Surrogate-model predictions

Q: What does estimated r2SCAN+rVV10 give for a film of Cmcm YGe(010) on Fm-3m Pt(111)?
A: The separation work is 3.79 J/m2.

Task: estimate the estimated r2SCAN+rVV10 result for a film of Im-3m Li(100) on I4/mmm MoSi2(001).
Answer: separation work 2.1 J/m2

Q: What does estimated r2SCAN+rVV10 give for I4/mcm TiSb2(101) on Fm-3m Li3Sb(110) (remark: this method failed a lab check: work of separation)?
A: The separation work is 1.06 J/m2.

Task: estimate the estimated r2SCAN+rVV10 result for a film of Cmcm SrSn(111) on Im-3m Nb(111).
Answer: separation work 2 J/m2

Task: estimate the estimated r2SCAN+rVV10 result for a film of Pm-3m LaZn(110) on R-3 ZnSnF6(01-12) (remark: this method failed a lab check: work of separation).
Answer: separation work 3.47 J/m2

Task: estimate the estimated r2SCAN+rVV10 result for a film of F-43m ZnS(100) on Pca2_1 CoAsS(010).
Answer: separation work 0.93 J/m2

Task: estimate the estimated r2SCAN+rVV10 result for a film of R-3m Ti8C5(01-12) on Fm-3m ErSb(100).
Answer: separation work 2.28 J/m2

Task: estimate the estimated r2SCAN+rVV10 result for a film of Fd-3m YNi2(100) on Fm-3m Ni(110).
Answer: separation work 3.87 J/m2

Task: estimate the estimated r2SCAN+rVV10 result for a film of Pc Ag2ZnSiO4(010) on I4/mmm Bi2O2Te(112).
Answer: separation work 1.22 J/m2

Q: What does estimated r2SCAN+rVV10 give for an Al(111) coating on B2O3(01−11) (remark: this method failed a lab check: a work of adhesion's change between two substrates)?
A: The ideal work of separation (W_sep) is 0.26 J/m2.

Task: estimate the estimated r2SCAN+rVV10 result for a film of P6_3/mmc Ru(10-10) on Fm-3m AgBr(100) (remark: this method failed a lab check: work of separation).
Answer: separation work 1.83 J/m2

Q: What does estimated r2SCAN+rVV10 give for Fd-3m YPt2(110) on I4mm BaSrTi2O6(100) [perovskite (110)] (remark: this method failed a lab check: work of separation)?
A: The separation work is 1.93 J/m2.

Task: estimate the estimated r2SCAN+rVV10 result for a film of F-43m NiMnSb(100) on P6_3/mmc K3As(0001) (remark: this method failed a lab check: work of separation).
Answer: separation work 0.98 J/m2

Task: estimate the estimated r2SCAN+rVV10 result for P-3m1 La2O2S(01-11) on P4mm BaTiO3(100).
Answer: separation work 1.6 J/m2

Task: estimate the estimated r2SCAN+rVV10 result for P42/mnm GeO2(110) on R3c Ag3AsS3(11-20).
Answer: separation work 0.75 J/m2

Q: What does estimated r2SCAN+rVV10 give for F-43m InSb(110) on R-3m SrNiF6(10-10)?
A: The separation work is 1.38 J/m2.

Task: estimate the estimated r2SCAN+rVV10 result for a film of P6_3/mmc LiNbO2(0001) on P4_2/ncm AuBr(001).
Answer: separation work 0.65 J/m2

Task: estimate the estimated r2SCAN+rVV10 result for a film of Fd-3m SrPd2(100) on P4/nmm ZrS(001).
Answer: separation work 1.44 J/m2

Task: estimate the estimated r2SCAN+rVV10 result for P63/mmc Mo2GaC(0001) on I-42d CuAlS2(101) (remark: this method failed a lab check: work of separation).
Answer: separation work 2.45 J/m2

Q: What does estimated r2SCAN+rVV10 give for a film of P6_3/mmc Pm(0001) on P6_3/mmc Hf(10-11)?
A: The separation work is 2.67 J/m2.

Task: estimate the estimated r2SCAN+rVV10 result for a film of Im-3m V(110) on R-3m Sb(0001).
Answer: separation work 1.97 J/m2

Q: What does estimated r2SCAN+rVV10 give for R-3m Ti8C5(01-12) on R-3m KLaS2(10-14) (remark: this method failed a lab check: work of separation)?
A: The separation work is 0.89 J/m2.

Task: estimate the estimated r2SCAN+rVV10 result for a film of R-3c GaF3(01-12) on P6_3mc GaN(10-10).
Answer: separation work 1.13 J/m2

Q: What does estimated r2SCAN+rVV10 give for a film of Pm-3m YMg(100) on Pnma Ni2Ge(001)?
A: The separation work is 3.92 J/m2.